Rough figures, taken from calculations and perturbed at random

We ran approximate HSE06 on a defect pair of substitutional As on the Si site and substitutional N on the C site in 4H-silicon carbide and found that its E_bind for (As_Si–N_C)²⁺ from As_Si⁺ + N_C⁺ (positive = bound) is -0.97 eV. We ran approximate HSE06 on a defect pair of substitutional Mg on the Hf site and substitutional Ta on the Hf site in polar orthorhombic hafnium oxide (space group Pca21) (remark: some electrons of Mg_Hf–Ta_Hf(-6) may be the host's own; Mg_Hf–Ta_Hf(-6) may not be converged; some electrons of Ta_Hf(-4) may be the host's own) and found that its E_bind for (Mg_Hf–Ta_Hf)⁶⁻ from Mg_Hf²⁻ + Ta_Hf⁴⁻ (positive = bound) is -1.49 eV. We ran approximate r²SCAN on interstitial La diffusion in ordered ferroelectric HZO (charge state +3) (remark: r2SCAN's barrier changed by -0.43 eV from the smaller supercell to the larger, so it may not be converged in the cell's size; In r2SCAN a form with the displaced host atom further from the guest, or the host further rearranged, lies up to 0.4 eV below the lowest compact form; The r2SCAN search in 96 sites also met a path whose top is at only about 2.9 eV; The lowest form's or the saddle's largest moves, in the smaller cell and then in HSE06, add up to over 0.8 Å, so HSE06's value is less sure) and found that its ΔE_m ([0 0 1] direction) is 2.88 eV. We ran approximate HSE06 on Si on Zr's site next to Ti on Zr's site in monoclinic ZrO2 (space group P21/c) (remark: some electrons of Si_Zr–Ti_Zr(-2) may be the host's own; some electrons of Si_Zr–Ti_Zr(-3) may be the host's own) and found that its ε(2-/3-) − E_v is 4.97 eV. We ran approximate HSE06 on a defect pair of substitutional Mn on the Ga site and Li in an interstitial position in alpha-gallium nitride and found that its E_bind for (Mn_Ga–Li_i)⁺ from Mn_Ga⁰ + Li_i⁺ (positive = bound) is 0.85 eV. When a defect pair of substitutional C on the N site and substitutional C on the N site in sinoite (disilicon dinitride oxide) is calculated with approximate HSE06, the E_bind for (C_N–C_N)⁰ from C_N⁰ + C_N⁰ (positive = bound) is 0.02 eV. When a defect pair of H in an interstitial position and H in an interstitial position in bixbyite yttrium oxide is calculated with approximate HSE06, the ε(0/2-) − E_v is 3.42 eV. We ran approximate HSE06 on Mg on In's site next to P on In's site in zinc-blende InP (space group F-43m) and found that its E_bind for p-type limit, E_F = E_v (positive = bound) is 0.58 eV. When a defect pair of a substitutional Au impurity and a substitutional Te impurity in diamond cubic silicon is calculated with approximate HSE06 (remark: at or just beyond a band edge in HSE06), the E_c − ε(2+/+) is 0.73 eV. When a defect pair of substitutional N on the O site and substitutional Zr on the Al site in sapphire (alumina) is calculated with approximate HSE06, the E_bind for n-type limit, E_F = E_c (positive = bound) is -0.39 eV. When a defect pair of substitutional B on the Al site and substitutional C on the N site in 2H-aluminum nitride is calculated with approximate HSE06 (remark: B_Al–C_N(+5) has rearranged away from the named sites; B_Al–C_N(+5) may not be converged; B_Al–C_N(+3) has rearranged away from the named sites), the ε(5+/3+) − E_v is 0.22 eV. We ran approximate HSE06 on Si on Hf's site next to Si on Hf's site in HfSiO4 (space group I41/amd) and found that its E_c − ε(0/2-) is 2.89 eV. We ran approximate HSE06 on a defect pair of substitutional N on the S site and substitutional Nb on the W site in tungstenite (tungsten disulfide) (space group P63/mmc) and found that its E_bind for neutral pair from neutral constituents (positive = bound) is 0.25 eV.